Machine-learning estimates, not calculations

Q: What does ML-r2SCAN+rVV10 give for Fd-3m YNi2(111) on Pm-3m LaPd3(110)?
A: The work of separation is 3.41 J/m^2.